compound  theory  remark  threshold shift [V]
a-SiO₂/a-HfO₂ interface with Li–W oxide interlayer (cation ratio 50:50)  ML-DFT-r2SCAN  a learned potential made the glass; this method failed a lab check; the HfO2 is largely crystalline  -0.65
a-SiO₂/a-HfO₂ interface with Ga–Sr oxide interlayer (cation ratio 75:25)  ML-DFT-r2SCAN  a learned potential made the glass; this method failed a lab check; the HfO2 is largely crystalline  -0.32
a-SiO₂/a-HfO₂ interface with V–Dy oxide interlayer (cation ratio 75:25)  ML-DFT-r2SCAN  a learned potential made the glass; this method failed a lab check; the HfO2 is largely crystalline  -0.21
amorphous SiO2/HfO2 with an oxide layer of U, at 3.6×10¹⁴ cations/cm²  ML-DFT-r2SCAN  a learned potential made the glass; this method failed a lab check; the HfO2 is largely crystalline  -0.26